Estimates for ideal, clean interfaces

Compound & Method & Remark & Result \\
\hline
C2/c Cu6Sn5(001) on Cmc21 Ca3Ti2O7(100) & ML-r²SCAN+rVV10 & this method failed a lab check: work of separation & work of interfacial separation 0.87 J m-2 \\
TiAl(101)/Y-terminated YB$_{2}$(0001) interface & ML-r²SCAN+rVV10 & this method has passed no lab check, and failed one on pairs that react & work of separation (WoS) 2.6 J m-2 \\
AgInS$_{2}$(110)/AgGaSe$_{2}$(110) interface & ML-r²SCAN+rVV10 & - & work of interfacial separation 1 J m-2 \\
Li(100)/Cd(0001) interface & ML-r²SCAN+rVV10 & - & work of interfacial separation 1.24 J m-2 \\
Cu$_{3}$Au(100)/Nb$_{3}$Sn(100) interface & ML-r²SCAN+rVV10 & - & work of interfacial separation 3.61 J m-2 \\
R-3m PtTe(0001) on C2/c BeP2(110) & ML-r²SCAN+rVV10 & this method failed a lab check: work of separation & work of interfacial separation 0.33 J m-2 \\
Pm-3m FeRh(100) on C2/m CuAl(10-1) & ML-r²SCAN+rVV10 & - & work of interfacial separation 3.55 J m-2 \\
LaRh$_{2}$(100)/Ag(100) interface & ML-r²SCAN+rVV10 & - & work of interfacial separation 2.29 J m-2 \\
Ta$_{3}$AlC$_{2}$(0001)/Mo(110) interface & ML-r²SCAN+rVV10 & - & work of interfacial separation 5.53 J m-2 \\